Machine-learning estimates, not calculations

formula & space group & system & theory & result \\
\hline
4H-SiC & - & Se on the C site beside a Be atom occupying a Si site & estimated HSE06 & energy gain upon Be_Si(-2) + Se_C(+2) → Be_Si–Se_C(0) 3.33 eV \\
monoclinic HfO2 & P21/c & V_Hf-V_Hf pair & surrogate HSE06 & binding energy associated with v_Hf(-1) + v_Hf(-1) → v_Hf–v_Hf(-2) 1.62 eV \\
alpha-quartz SiO2 & - & Y_Si-Zr_Si complex & ML-estimated HSE06 & neutral-state association energy 0.42 eV \\
wurtzite GaN & - & Se on the N sublattice as a nearest neighbour of the Al_Ga substitutional defect & ML-predicted HSE06 & binding energy with the Fermi level at mid-gap -0.09 eV \\